Estimated by a model fitted to DFT

We ran ML-HSE06 on a complex of a nitrogen interstitial defect and an aluminum substitutional on hafnium in baddeleyite-type HfO2 and found that its association energy (isolated defects minus complex) for Al(Hf)^{+} + N(i)^{3+} -> (Al(Hf)-N(i))^{4+} is 2.31 eV.